Machine-learning estimates, not calculations

surrogate r²SCAN+rVV10 predicts that Cmcm SrSn(001) on Fm-3m Ir(110) has a work of separation of 2.98 J/m². surrogate r²SCAN+rVV10 gives cubic YSe(100) with a cubic TiN(100) overlayer a work of separation of 1.02 J/m². surrogate r²SCAN+rVV10 gives hexagonal Zr5Al3C(0001) with a CsCl-type TbZn(111) overlayer a work of separation of 3.2 J/m². surrogate r²SCAN+rVV10 predicts that fcc Ag(110) with a hexagonal Ti5Si3(10-10) overlayer has a work of separation of 2.95 J/m². surrogate r²SCAN+rVV10 gives cubic SrS(100) with a tetragonal FePt(100) overlayer (remark: this method failed a lab check: work of separation) a work of separation of 1.01 J/m². surrogate r²SCAN+rVV10 predicts that orthorhombic Pb2OClF(001) with an orthorhombic Mo2C(010) overlayer (remark: this method failed a lab check: work of separation) has a work of separation of 1.54 J/m². surrogate r²SCAN+rVV10 gives orthorhombic CoGe2(201) with an orthorhombic ScGe(111) overlayer a work of separation of 2.06 J/m². surrogate r²SCAN+rVV10 gives cubic V3Si(110) with a bcc Nb(110) overlayer a work of separation of 4.77 J/m². surrogate r²SCAN+rVV10 gives δ-UO3(110) with a cubic MgAl2O4(110) overlayer a work of separation of 2.17 J/m². surrogate r²SCAN+rVV10 gives rhombohedral KSmS2(10-14) with a tetragonal Ni3P(110) overlayer (remark: this method failed a lab check: work of separation) a work of separation of 1 J/m². surrogate r²SCAN+rVV10 gives monoclinic Cu2SnS3(010) with a tetragonal CuAlSe2(110) overlayer a work of separation of 1.37 J/m². surrogate r²SCAN+rVV10 gives CuZn(110) on Re-terminated ReB2(0001) (remark: this method has passed no lab check, and failed one on pairs that react) a work of separation of 3.95 J/m². surrogate r²SCAN+rVV10 predicts that R-3m PtCoO2(0001) on Fm-3m Cu(100) has a work of separation of 5.11 J/m². surrogate r²SCAN+rVV10 gives tetragonal TiSb2(112) with a cubic Ir(100) overlayer a work of separation of 4.2 J/m². surrogate r²SCAN+rVV10 gives P4/mmm MnPt(001) on Fm-3m LaTe(100) a work of separation of 2.02 J/m². surrogate r²SCAN+rVV10 gives rock-salt PaAs(100) with a cubic BaMoO3(110) overlayer a work of separation of 2.32 J/m². surrogate r²SCAN+rVV10 predicts that trigonal La2O3(0001) with a hexagonal Na3Sb(10-10) overlayer has a work of separation of 0.47 J/m². surrogate r²SCAN+rVV10 gives trigonal GaPO4(0001) with a L12 VIr3(111) overlayer (remark: this method failed a lab check: work of separation) a work of separation of 2.21 J/m². surrogate r²SCAN+rVV10 predicts that rhombohedral RbTbSe2(10-14) with an orthorhombic Cu2SnTe3(010) overlayer (remark: this method failed a lab check: work of separation) has a work of separation of 0.41 J/m². surrogate r²SCAN+rVV10 predicts that Nb(110) on ZnO(10−10) (remark: this method failed a lab check: a work of adhesion's change between two substrates) has a work of separation of 2.57 J/m². surrogate r²SCAN+rVV10 gives hexagonal GaS(0001) with a bcc W(110) overlayer (remark: this method failed a lab check: work of separation) a work of separation of 0.88 J/m². surrogate r²SCAN+rVV10 predicts that monoclinic CoGe(100) with a cubic YbHg(100) overlayer has a work of separation of 2.92 J/m². surrogate r²SCAN+rVV10 gives SiC(100) [F-43m] with a hexagonal Nd(0001) overlayer (remark: this method failed a lab check: work of separation) a work of separation of 4.17 J/m². surrogate r²SCAN+rVV10 gives cubic TaN(100) with a cubic LaNi2(100) overlayer a work of separation of 2.07 J/m². surrogate r²SCAN+rVV10 predicts that cubic AgCl(100) with a cubic PbS(100) overlayer has a work of separation of 0.56 J/m². surrogate r²SCAN+rVV10 gives hexagonal Tc(10-11) with a cubic LiZn(100) overlayer a work of separation of 3.15 J/m². surrogate r²SCAN+rVV10 predicts that zircon-type CaCrO4(101) with an orthorhombic YGe(010) overlayer (remark: this method failed a lab check: work of separation) has a work of separation of 2.18 J/m². surrogate r²SCAN+rVV10 predicts that tetragonal AgYTe2(100) with a SiO2(001) [I-42d] overlayer has a work of separation of 1.35 J/m². surrogate r²SCAN+rVV10 predicts that fcc Al(110) with a cubic Sr3SnO(110) overlayer has a work of separation of 1.17 J/m². surrogate r²SCAN+rVV10 gives L12 Ni3Si(111) with a cubic ErSb(100) overlayer a work of separation of 2.27 J/m². surrogate r²SCAN+rVV10 predicts that I4/mmm Ca4As2O(101) on R-3m RbTbS2(0001) has a work of separation of 0.45 J/m². surrogate r²SCAN+rVV10 predicts that Pb(001) on ThO2(111) (remark: this method failed a lab check: a work of adhesion's change between two substrates) has a work of separation of 0.39 J/m².